* lanthanum nickel silicide La3Ni9Si2 [No. 71]: ML-revTPSS formation energy from the elements -0.4 eV/atom
* magnesium scandium titanium nitride MgScTi6N8 [No. 225]: ML-r2SCAN electron-phonon resistivity at 300 K 23 μΩ·cm
* ZnBMgOx glass (Zn:B:Mg = 38:34:28): ML-r²SCAN with HSE06's shift (remark: a learned potential made the glass; this method failed a lab check) predicted Tauc optical gap 4.0 eV
* amorphous Co55B40W5: ML-r2SCAN (remark: a learned potential made the glass) formation energy per atom (E_form) 0.0 eV/atom
* copper zirconium sulfide CuZr4S8 [No. 216]: ML-r2SCAN intraband plasma frequency 2.4 eV
* ZrGa2/diamond(110) Schottky junction: ML-r²SCAN with HSE06 band edges (remark: this method failed a lab check) n-SBH 4.3 eV
* CeCoTeO6 [R-3m]: ML-HSE06 formation energy from the elements -1.9 eV/atom
* niobium rhenium hydride Nb2Re3H [No. 119], (001)-oriented surface: ML-r2SCAN work function 4.0 eV